Within ML-r²SCAN, ScIn11 (space group I41/amd) is found to have a Drude plasma energy (maximum over directions) of 5.08 eV.

The point defect Si_As in gallium(III) arsenide (space group P42/mnm) (in the growth that favours it most) was studied in ML-r2SCAN with HSE06 band edges (remark: further charges may be stable), where its defect formation energy of the 0 charge state for EF at the valence band edge equals 1.08 eV.

Within ML-r2SCAN+U, NiGeO3 (space group C2/c) is found to have a phonon free energy Fph(50 K) of 73.9 meV atom⁻¹.

MnFeCo2Ir12 (space group Pmc21) was studied in ML-r²SCAN, where its ε1 at 633 nm equals -12.5.

ZnYON (space group P3m1) was studied in ML-HSE06, where its estimated SOC-corrected minimum direct gap equals 3.24 eV.

Y6NiPd2 (space group P21/c) was studied in ML-r²SCAN, where its imaginary part of the interband dielectric function at 1.25 eV equals 27.5.

Within ML-r2SCAN+rVV10, SrCaAsBr (space group R3m) is found to have a valence-band hole effective mass within the ab plane of 1.72 m0.

VPd9S2 (space group P4/mmm) was studied in ML-r²SCAN, where its maximum spin moment within an atomic sphere equals 1.67 μB.

Within ML-r2SCAN+rVV10 shifted to the HSE06 gap, C7H4Cl4FGaO (space group P21/m) is found to have a direct absorption onset at α = 1 μm⁻¹ of 4.27 eV.

Within ML-r²SCAN, Mg2CdZn2Se5 (space group I-4m2) is found to have a (e31,f²/ε)_max of 0.48 GPa.

Sr3Pt8Cu (space group C2/m) was studied in ML-r²SCAN, where its figure of merit ρλ along the optimal transport axis equals 15.3 ×10⁻¹⁶ Ω m².

C2H14F6O6P2Ca (space group Fdd2) was studied in ML-r2SCAN+rVV10, where its Ranganathan–Ostoja-Starzewski anisotropy index equals 1.03.